# Properties predicted by machine learning for materials that may not exist (not simulated directly)

We ran ML-r²SCAN on BeZrN₂ [P3m1] and found that its density of states effective mass of holes is 1.54 m₀.
We ran ML-r²SCAN+rVV10 on SnSe₂S₆ [C2/m] and found that its density of states effective mass of holes is 2.80 m₀.
We ran ML-r²SCAN+rVV10 on C₁₃H₁₂F₂N₂OCd [P1̄] and found that its density of states effective mass of holes is 7.5 m₀.
When Ca₃Al₃N₅ [P1̄] is calculated with ML-r²SCAN, the density of states effective mass of holes is 3.17 m₀.
We ran ML-r²SCAN+rVV10 on K₈F₅I₃ [R3̄m] and found that its density of states effective mass of holes is 6.6 m₀.
When NaLaMo₂O₈ [I4̄] is calculated with ML-r²SCAN+U, the density of states effective mass of holes is 7.4 m₀.
We ran ML-r²SCAN on CsAcPdO3 [C2/m] and found that its density of states effective mass of holes is 6.2 m₀.
When KH₃P₄O₁₂ [P1] is calculated with ML-r²SCAN, the density of states effective mass of holes is 18.0 m₀.
When RbNaNpCl₆ [P3̄1c] is calculated with ML-r²SCAN+rVV10, the density of states effective mass of holes is 19.2 m₀.
When Be₄HgO₅ [I4/m] is calculated with ML-r²SCAN, the density of states effective mass of holes is 4.9 m₀.
When Ga3RhS6 [R-3] is calculated with ML-r²SCAN, the density of states effective mass of holes is 4.4 m₀.
We ran ML-r²SCAN+rVV10 on Cs₂TaSI₅ [I4mm] and found that its density of states effective mass of holes is 2.04 m₀.
We ran ML-r²SCAN on SrWON₂ [P1] and found that its density of states effective mass of holes is 2.13 m₀.
When Be₄N₂Cl₅O₂F₅ [P2] is calculated with ML-r²SCAN+rVV10, the density of states effective mass of holes is 10.2 m₀.
We ran ML-r²SCAN+rVV10 on As₂OCl₈ [I222] and found that its density of states effective mass of holes is 9.3 m₀.
We ran ML-r²SCAN+rVV10 on BeSn₅Br₁₂ [C2/m] and found that its density of states effective mass of holes is 4.3 m₀.
When BaTlBr3 [Pnma] is calculated with ML-r²SCAN+U+rVV10, the density of states effective mass of holes is 2.71 m₀.
We ran ML-r²SCAN+rVV10 on Ge₁₁H₁₃N₂O₅PZn [P2₁] and found that its density of states effective mass of holes is 4.5 m₀.
When NaZrTlAgF₇ [P312] is calculated with ML-r²SCAN, the density of states effective mass of holes is 25.8 m₀.
When Ni4Ta2O9 [Pbcn] is calculated with ML-r²SCAN+U, the density of states effective mass of holes is 7.7 m₀.
When Ba₂Ca₃F₁₀ [C2/m] is calculated with ML-r²SCAN, the density of states effective mass of holes is 12.3 m₀.
We ran ML-r²SCAN on Rb₃PaS₄ [Cmmm] and found that its density of states effective mass of holes is 2.44 m₀.
When Sr₂AmSbO₆ [R3̄] is calculated with ML-r²SCAN, the density of states effective mass of holes is 4.8 m₀.
We ran ML-r²SCAN on Be₈SiGeS₁₂ [Cc] and found that its density of states effective mass of holes is 1.97 m₀.
When MnAs2O4 [P42/mbc] is calculated with ML-r²SCAN+U, the density of states effective mass of holes is 11.0 m₀.
When Ba3(MoO2)2(As2O7)(AsO4)2 [C2/c] is calculated with ML-r²SCAN, the density of states effective mass of holes is 11.2 m₀.
We ran ML-r²SCAN+U on MnHgSbO4 [Imma] and found that its density of states effective mass of holes is 3.45 m₀.
We ran ML-r²SCAN on BeSe [Pm-3n] and found that its density of states effective mass of holes is 1.94 m₀.
We ran ML-r²SCAN+U on La₃Zn₂Cr₅F₂₈ [P1̄] and found that its density of states effective mass of holes is 17.4 m₀.
We ran ML-r²SCAN+rVV10 on SnSb₂Te₅ [P1] and found that its density of states effective mass of holes is 1.04 m₀.
When K₃LiZr₃S₈ [R3̄m] is calculated with ML-r²SCAN, the density of states effective mass of holes is 2.62 m₀.
We ran ML-r²SCAN on Nb₃SbP₆O₂₄ [R3] and found that its density of states effective mass of holes is 11.2 m₀.